Machine-learning estimates, not calculations

R-3 YI3(0001) on Pnnm Bi2O2S(110)
functional: surrogate r²SCAN+rVV10
work of separation: 0.2 J/m²

tetragonal Mo5Ge3 (101) deposited on cubic MnS (100)
functional: surrogate r²SCAN+rVV10
remark: this method failed a lab check: work of separation
work of separation: 1.7 J/m²

trigonal IrGe4 (0001) deposited on tetragonal ZnGeP2 (101)
functional: surrogate r²SCAN+rVV10
remark: this method failed a lab check: work of separation
work of separation: 1.6 J/m²

cubic Li2Te (111) deposited on tetragonal AgAuF4 (112)
functional: surrogate r²SCAN+rVV10
work of separation: 0.8 J/m²